A fitted model's guesses for materials that may not exist (not calculations)

Bi (0001) [R-3m] on a Ca4P2O (001) [I4/mmm] substrate by ML-r2SCAN+rVV10 (remark: this method failed a lab check) -> separation work 0.53 J/m²
P42/nmc ZrO2(100) on Pm-3m MgPd(110) by ML-r2SCAN+rVV10 (remark: this method failed a lab check) -> separation work 1.54 J/m²
HfZrO4 (001) [P21] [ferroelectric hafnia (100)] on a CdS (11-20) [P63mc] substrate by ML-r2SCAN+rVV10 (remark: this method failed a lab check) -> separation work 0.70 J/m²
LiF (100) [Fm-3m] on a SnO2 (110) [P42/mnm] substrate by ML-r2SCAN+rVV10 (remark: this method failed a lab check) -> separation work 0.70 J/m²
Co2FeSi (111) [Fm-3m] on a ZnO (11-20) [P63mc] substrate by ML-r2SCAN+rVV10 (remark: this method failed a lab check) -> separation work 2.31 J/m²
PtSn2 (111) [Fm-3m] on a Sr3V2O8 (01-12) [R-3m] substrate by ML-r2SCAN+rVV10 (remark: this method failed a lab check) -> separation work 0.59 J/m²
Cr2AlC (10-10) [P63/mmc] on a NdHg (110) [Pm-3m] substrate by ML-r2SCAN+rVV10 (remark: this method failed a lab check) -> separation work 1.98 J/m²
TaN (11-20) [P-62m] on a BaHfN2 (001) [P4/nmm] substrate by ML-r2SCAN+rVV10 (remark: this method failed a lab check) -> separation work 1.06 J/m²
HfO2 (100) [Pca21] on a ZnSiN2 (100) [Pna21] substrate by ML-r2SCAN+rVV10 (remark: this method failed a lab check) -> separation work 3.26 J/m²
In (110) [I4/mmm] on an As2Te3 (001) [C2/m] substrate by ML-r2SCAN+rVV10 (remark: this method failed a lab check) -> separation work 0.60 J/m²
AlAs (110) [F-43m] on a NaI (100) [Fm-3m] substrate by ML-r2SCAN+rVV10 (remark: this method failed a lab check) -> separation work 0.21 J/m²
P63/mmc C(0001) on P6/mmm Li3N(10-10) by ML-r2SCAN+rVV10 (remark: this method failed a lab check) -> separation work 0.44 J/m²
NaBr (110) [Fm-3m] on a PbTiO3 (100) [Pm-3m] substrate by ML-r2SCAN+rVV10 (remark: this method failed a lab check) -> separation work 0.64 J/m²
Fm-3m PbF2(111) on F-43m ZnTe(100) by ML-r2SCAN+rVV10 (remark: this method failed a lab check) -> separation work 0.51 J/m²
Ni (110) [Fm-3m] on a PbS (110) [Fm-3m] substrate by ML-r2SCAN+rVV10 (remark: this method failed a lab check) -> separation work 2.29 J/m²
CoPt (101) [P4/mmm] on a Ti3Al (0001) [P63/mmc] substrate by ML-r2SCAN+rVV10 (remark: this method failed a lab check) -> separation work 5.16 J/m²